Surrogate-model predictions

formula & space group & case & theory & result \\
\hline
zirconia (ZrO2) & P2_1/c, monoclinic & diffusion of the As_O-v_O complex, monoclinic, +1 charge state & estimated r²SCAN & migration barrier 2.56 eV \\
HfO2 & Pca21 & Ta on Hf's site next to Te on O's site & estimated HSE & E_b (positive = bound) for Ta_Hf (q = 0) + Te_O (q = 0) → (Ta_Hf–Te_O) (q = 0) 0.71 eV \\